Rough figures, taken from calculations and perturbed at random

1. monoclinic HfO2, Al on Hf's site next to Ta on Hf's site: approximate HSE06 (remark: the host may rearrange around Al_Hf–Ta_Hf(+2)) transition level above valence band (+2/+1) -0.15 eV